1. triclinic SnAsS$_{5}$H in P$\bar{1}$: ML-DFT (r2SCAN) average electron effective mass 0.68 mₑ
2. rhombohedral ordered InAs$_{0.5}$P$_{0.5}$ in R3m, Mg-for-In substitution, defect formation energy minimized over growth conditions: ML-r²SCAN+rVV10 with HSE06 band edges (remark: further charges may be stable) E$_{form}$ (E$_{F}$ at midgap) 0.57 eV